Estimates from a network trained on simulations for possibly hypothetical materials

ML-r2SCAN with hybrid band edges run on amorphous Ti0.9Zr0.1O2 on monolayer WSe2 (remark: a learned potential made the glass; this method failed a lab check) finished: conduction-band offset ΔEc (insulator relative to the semiconductor) = -0.31 eV
ML-r2SCAN with hybrid band edges run on 3C-SiC with an a-B0.9Zn0.1O1.45 overlayer (remark: a learned potential made the glass; this method failed a lab check) finished: conduction-band offset ΔEc (insulator relative to the semiconductor) = 3.62 eV
ML-r2SCAN with hybrid band edges run on 4H-SiC with an a-Sc0.7Ta0.3O1.8 overlayer (remark: a learned potential made the glass; this method failed a lab check) finished: conduction-band offset ΔEc (insulator relative to the semiconductor) = 0.48 eV
ML-r2SCAN with hybrid band edges run on 4H-SiC with an a-Nb0.9Ge0.1O2.45 overlayer (remark: a learned potential made the glass; this method failed a lab check) finished: conduction-band offset ΔEc (insulator relative to the semiconductor) = -0.10 eV